None of the values below was calculated or measured; each is a machine-learned estimate of what the named method would yield. Some random noise has been added.

Turning to the first-neighbour pair formed by one Pd atom in an interstitial position and one P atom in place of a host Ti atom in TiO2 (I41/amd), the surrogate HSE06 neutral-state binding energy amounts to 0.56 eV.
Question: For an overlayer of Na(110) on B-ended aluminium diboride-type TiB2(0001) with Al impurities at 1.3e15 cm⁻² at the buried interface (remark: not checked against measurements), what is the relaxed work of separation (impurity left on the energetically preferred surface) in surrogate r2SCAN? Answer: about 1.1 J/m².
System: As substituting for Si and a single La atom replacing Si in adjacent positions in the Si lattice; functional: surrogate HSE06; binding energy (cost of moving the two defects far apart, all species neutral): 2.1 eV.
For a complex of substitutional Sb on the O site and the Na_i defect at nearest-neighbour separation in Hf0.5Zr0.5O2 in hafnia's polar orthorhombic form, with Hf and Zr in alternate (001) planes, surrogate HSE06 gives the neutral-state binding energy as about 2.7 eV.
Checked the surrogate r2SCAN dopant segregation energy (positive if the dopant prefers the semiconductor interior to every interface site) for an interface between TiRh3 and SiGe(110) containing an interstitial Pd atom (remark: an idealized interface) and got -1.5 eV.
Q: What is the surrogate r2SCAN segregation energy (minimum dopant energy over interface sites minus its energy within the semiconductor) for a single Nb interstitial located at the Si(001)/Y5Ge3 boundary (remark: an idealized interface)? A: -1.91 eV.
With exchange and correlation described by surrogate r2SCAN, the dopant segregation energy (positive if the dopant prefers the semiconductor interior to every interface site) for one Te atom in place of a host Si atom at the Lu/Si(001) interface (remark: an idealized interface) is -2.8 eV.
Surrogate r2SCAN interfacial dopant segregation energy for Sn substituting for Ge located at the Ge(111)/Nb3Ge boundary (remark: an idealized interface): about -0.1 eV.
For one Cl atom in an interstitial position at the SiGe(001) face beneath a layer of amorphous Ti0.8B0.2O1.63N0.18 (remark: an idealized interface; a learned potential made the glass), the surrogate r2SCAN segregation energy (energy change on moving the dopant from inside the semiconductor to its most stable interface site) is -4.1 eV.
Surrogate r2SCAN impurity-modified work of separation for a film of Pt(111) on CeO2(111) (fluorite structure) with 7.9e14 atoms/cm² of H at the interface (remark: not checked against measurements): 0.72 J/m².
If you need the total vacancy-dopant binding energy for a monovacancy with three S and one P substituted in its first shell in germanium (remark: all defects neutral), surrogate HSE06 gives 8.0 eV.
Estimated binding energy (separated minus paired, all defects neutral) for Ni on the Si sublattice and substitutional Y on the Ge site in adjacent positions in the SiGe lattice (surrogate HSE06): about 2.34 eV.
